Machine-learning estimates (not calculations):

Within ML-HSE06 hybrid DFT, Ge-site Ni in germanium monotelluride (GeTe) (R3m) (remark: further charges may be stable) is found to have an acceptor ionization energy (0/-) of 0.25 eV.